Surrogate-model predictions

[ML-predicted r2SCAN+rVV10] YNi2 (110) (Fd-3m)/Te (10-10) (P3121) stack (remark: this method failed a lab check: work of separation): ideal work of separation (W_sep) = 2.9 J m⁻²
[ML-predicted r2SCAN+rVV10] P42/mnm MoO2(101) on Ibam V6Si5(010): ideal work of separation (W_sep) = 2.7 J m⁻²
[ML-predicted r2SCAN+rVV10] Cmcm CrB(111) on P-1 HfZrO4(101) [baddeleyite (-101)] (remark: this method failed a lab check: work of separation): ideal work of separation (W_sep) = 1.9 J m⁻²
[ML-predicted r2SCAN+rVV10] PtSi (100) (Pnma)/Gd2BiO2 (101) (I4/mmm) stack: ideal work of separation (W_sep) = 1.7 J m⁻²
[ML-predicted r2SCAN+rVV10] V3Si (111) (Pm-3n)/RuSi (100) (P213) stack (remark: this method failed a lab check: work of separation): ideal work of separation (W_sep) = 4.3 J m⁻²
[ML-predicted r2SCAN+rVV10] DyH2 (111) (Fm-3m)/Tm2O2S (0001) (P-3m1) stack (remark: this method failed a lab check: work of separation): ideal work of separation (W_sep) = 2.4 J m⁻²
[ML-predicted r2SCAN+rVV10] Cu3Sn (100) (Pmmn)/Co2FeAl (111) (Fm-3m) stack: ideal work of separation (W_sep) = 3.4 J m⁻²
[ML-predicted r2SCAN+rVV10] Fm-3m Pt(100) on R-3m Pt2Te3(0001): ideal work of separation (W_sep) = 2.2 J m⁻²
[ML-predicted r2SCAN+rVV10] Fe(110) on N-ended Ta2N(−12−11) (ε-Fe2N structure) (remark: this method has passed no lab check, and failed one on pairs that react): separation work = 3.8 J m⁻²
[ML-predicted r2SCAN+rVV10] Rb2HgO2 (110) (I4/mmm)/Te (10-10) (P3121) stack: ideal work of separation (W_sep) = 0.3 J m⁻²
[ML-predicted r2SCAN+rVV10] ZrSiS (001) (P4/nmm)/TbHg (110) (Pm-3m) stack: ideal work of separation (W_sep) = 1.5 J m⁻²
[ML-predicted r2SCAN+rVV10] I4/mcm Mo5Si3(100) on Ia-3 AgSbF6(100) (remark: this method failed a lab check: work of separation): ideal work of separation (W_sep) = 2.3 J m⁻²